trigonal Sc₂Te₃ (space group P-3m1) / ML-r²SCAN+rVV10 / Debye temperature T_D: 201 K
Sr3TiO5 (space group P4/ncc) / ML-r2SCAN meta-GGA / Debye temperature T_D: 403 K
orthorhombic Sr₂Ga₁₁Cu₂Pd (space group Immm) / ML-r2SCAN meta-GGA / Debye temperature T_D: 280 K
hexagonal TmPtP (space group P-6m2) / ML-r2SCAN meta-GGA / Debye temperature T_D: 267 K
HfSe (space group Pnma) / ML-r2SCAN meta-GGA / Debye temperature T_D: 307 K
orthorhombic Pt₂AsSe₂S (space group Cmc2₁) / ML-r2SCAN meta-GGA / Debye temperature T_D: 224 K
Na2Mg4In2Cu2S11 (space group P-1) / ML-r2SCAN meta-GGA / Debye temperature T_D: 323 K
Ho4GeAs2Se (space group Pna21) / ML-r2SCAN meta-GGA / Debye temperature T_D: 291 K
monoclinic ScSi₃Zr₃C₈ (space group P2/m) / ML-r2SCAN meta-GGA / Debye temperature T_D: 763 K
tetragonal Ba₄ZnIn (space group P4/mmm) / ML-r²SCAN+rVV10 / Debye temperature T_D: 138 K
monoclinic MgSrCoF₇ (space group P2/c) / ML-r²SCAN+U / Debye temperature T_D: 404 K
orthorhombic La₂DySb₃ (space group Immm) / ML-r²SCAN+rVV10 / Debye temperature T_D: 236 K
LaY2Mg2Sc2Ti2Au2 (space group P-6m2) / ML-r2SCAN meta-GGA / Debye temperature T_D: 251 K
Ti4Mn2Al2Au (space group P4/mmm) / ML-r2SCAN meta-GGA / Debye temperature T_D: 410 K
triclinic CoAu₂F₈ (space group P-1) / ML-r²SCAN+rVV10 / Debye temperature T_D: 220 K
rhombohedral AmIrH₆ (space group R-3m) / ML-r2SCAN meta-GGA / Debye temperature T_D: 297 K
tetragonal BaNiRhP₂ (space group I-4m2) / ML-r2SCAN meta-GGA / Debye temperature T_D: 286 K
Mg42Ir7Pt10W (space group Imma) / ML-r2SCAN meta-GGA / Debye temperature T_D: 294 K
K3Rb2SiHS5 (space group P-1) / ML-r2SCAN meta-GGA / Debye temperature T_D: 238 K
monoclinic Sr₂YGaTe₄ (space group P2/m) / ML-r²SCAN+rVV10 / Debye temperature T_D: 219 K
trigonal Ca₇Al₂Te₄P₆Pt₁₈ (space group P31m) / ML-r²SCAN+rVV10 / Debye temperature T_D: 237 K
monoclinic La₂Co₂Ag₃ (space group C2/m) / ML-r2SCAN meta-GGA / Debye temperature T_D: 207 K
orthorhombic LaPdIn₂ (space group Cmcm) / ML-r2SCAN meta-GGA / Debye temperature T_D: 204 K
rhombohedral Sr₃Ga₁₃Fe₂Rh₂Au₃ (space group R3m) / ML-r2SCAN meta-GGA / Debye temperature T_D: 268 K